## Cs₃Li₃SbAsS₆ [P1̄, no. 2]
ML-r²SCAN+rVV10 results
electron density of states mass: 1.84 m_e

## Ca₂AsCl [R3̄m, no. 166]
ML-r²SCAN+rVV10 results
electron density of states mass: 1.08 m_e

## Ag₂CdGeSe₂S₂ [Fmm2, no. 42]
ML-r²SCAN+rVV10 results
electron density of states mass: 0.111 m_e

## C11H15S5O3 [P-1]
ML-r²SCAN+rVV10 results
electron density of states mass: 6.8 m_e